Approximate values from a learned model for materials that may not exist (not first-principles results)

Formula; Space group; Case; Method; Ionization energy [eV]
Cd2TeS (100) surface; Pna2_1; from the bulk band edges; ML-r2SCAN; 5.83